Estimated by a model fitted to DFT

1. anti-CdI2-structured Ta2C(01−12) covered by Au(001): estimated r²SCAN+rVV10 (remark: this method has passed no lab check, and failed one on pairs that react) work of separation 3.51 J/m2
2. BaO-terminated cubic perovskite-structured BaTiO3(001) covered by Ir(001): estimated r²SCAN+rVV10 (remark: this method failed a lab check: a work of adhesion's change between two substrates) work of separation 1.05 J/m2
3. hexagonal Ti2AlC(0001)/cubic SrO(100) interface: estimated r²SCAN+rVV10 (remark: this method failed a lab check: work of separation) work of separation 0.85 J/m2
4. cubic TaN(100)/tetragonal Ni3P(100) interface: estimated r²SCAN+rVV10 work of separation 3.32 J/m2
5. orthorhombic ZrSi(001)/monoclinic Pd5B2(100) interface: estimated r²SCAN+rVV10 work of separation 3.5 J/m2
6. Fm-3m LaS(100) on P42/nmc HfO2(001): estimated r²SCAN+rVV10 (remark: this method failed a lab check: work of separation) work of separation 1.13 J/m2
7. Fm-3m Th(100) on Pm-3m TmIn3(110): estimated r²SCAN+rVV10 work of separation 2.21 J/m2
8. tetragonal TaP(001)/rhombohedral Ba2PCl(10-14) interface: estimated r²SCAN+rVV10 (remark: this method failed a lab check: work of separation) work of separation 1.78 J/m2
9. face-centered cubic Al(110)/L12 ScRh3(110) interface: estimated r²SCAN+rVV10 work of separation 6 J/m2
10. FeB-type TiB(101)/tetragonal SrS2(100) interface: estimated r²SCAN+rVV10 (remark: this method failed a lab check: work of separation) work of separation 3.9 J/m2
11. FeB-type TiB(101)/orthorhombic MoP2(111) interface: estimated r²SCAN+rVV10 work of separation 4.36 J/m2
12. P63/mmc V2GaC(0001) on Fd-3m YRh2(111): estimated r²SCAN+rVV10 work of separation 3.55 J/m2
13. matlockite-structured LaOCl(001) covered by La(001): estimated r²SCAN+rVV10 (remark: this method failed a lab check: a work of adhesion's change between two substrates) work of separation 0.61 J/m2
14. Pm-3m TiRe(100) on P63/mmc NbSe2(0001): estimated r²SCAN+rVV10 work of separation 2.78 J/m2
15. hexagonal WC(10-10)/cubic ZnTe(100) interface: estimated r²SCAN+rVV10 (remark: this method failed a lab check: work of separation) work of separation 0.82 J/m2
16. cubic CoGa(111)/hexagonal ScTe(10-10) interface: estimated r²SCAN+rVV10 work of separation 1.92 J/m2